Machine-learned estimates follow: all values approximate what the named method would give, and none is a calculation or measurement. Some random noise has been added.

Using surrogate HSE06, we find that the neutral binding energy (referenced to the two isolated neutral defects, positive if pairing is favoured) for the S_i defect next to the Zr_i defect in monoclinic HfO2 is about 5.4 eV.
For the V_O defect and substitutional Ga on the Sr site side by side in tetragonal SrTiO3 (remark: all defects neutral), the defect-pair binding energy expected from surrogate HSE06 is 1.17 eV.
Question: For Sc2O3 (Ia-3) with a single Cr atom replacing Sc sitting right next to one Si atom in place of a host O atom, what is the complex binding energy (sum of the two neutral formation energies minus that of the neutral pair) in surrogate HSE06? Answer: about 2.4 eV.
The short answer is that the surrogate HSE06 neutral-pair binding energy for an extra vanadium atom between lattice sites as a nearest neighbour of an interstitial Au atom in GaP is 1.3 eV.
At the surrogate HSE06 level, the pairwise binding energy for a complex of Te substituting for C and the Sc interstitial at nearest-neighbour separation in 4H-SiC (remark: all defects neutral) is -0.1 eV.
The surrogate HSE06 binding energy (drop in energy from two distant neutral defects to one neutral pair) for the O interstitial and the Na interstitial side by side in Si3N4 is about 3.32 eV.
What does surrogate HSE06 give for the pair binding energy (neutral charge states, negative if unbound) of an interstitial Cu atom as a nearest neighbour of the C_i defect in TiO2 (P42/mnm)? about 0.79 eV.
